# Output of a DFT surrogate for possibly hypothetical materials (not simulated directly)

a-Ga₁₈Ge₃₅In₂₉Se₁₈; ML-r2SCAN+rVV10 (remark: a learned potential made the glass); dens.: 5.7 g cm⁻³
non-crystalline AsTeSe (atomic ratio As:Te:Se = 10:33:57); ML-r2SCAN+rVV10 (remark: a learned potential made the glass); Young's modulus (Y): 16 GPa
Nb3Zr2C4 (C2/m), (100) surface; ML-DFT (r2SCAN); workfunction: 4.5 eV
non-crystalline Si–Y–Ti–O–N (27 at.% Si, 10 at.% Y, 1.5 at.% Ti, 39.9 at.% O and 21.5 at.% N); ML-r2SCAN+rVV10 (remark: a learned potential made the glass); dens.: 3.5 g cm⁻³
P-62m TaN(10-10) on P-3m1 SnS2(0001); ML-r2SCAN+rVV10 with HSE06 band edges (remark: this method failed a lab check); barrier height ΦBn: 0.6 eV
FeCo4Pt2Ga (R-3c, #167); ML-DFT (r2SCAN); predicted VBM–CBM gap: 0.0 eV
non-crystalline Si–La–Sn–Zn–O (15 at.% Si, 10.9 at.% La, 6.6 at.% Sn, 4 at.% Zn and 63.5 at.% O); ML-DFT (r2SCAN) (remark: a learned potential made the glass); DC dielectric constant: 13
Mg3BN3 (P6_3/mmc, #194), interstitial hydrogen atom; an ML model of the study of a defect (r2SCAN, against HSE06's band edges) (remark: further charges may be stable); defect formation enthalpy at mid-gap EF under the growth conditions most favourable to the defect: 0.3 eV
Na2MnGeO4 (Pmn21); ML-r2SCAN+U, with HSE06's ε∞; static dielectric constant: 5.9
Fm-3m RbBr(100) on I4/mmm Ba2ZrS4(001); ML-r2SCAN+rVV10 with HSE06 band edges; valence band discontinuity ΔEv (positive if higher in RbBr): -1.9 eV
MnSe2O5 (C2/c, #15); ML-r2SCAN+U; effective mass of holes: 6 m₀
(110)-oriented Sc2OsAg surface (Fm-3m, #225); ML-DFT (r2SCAN); workfunction: 3.9 eV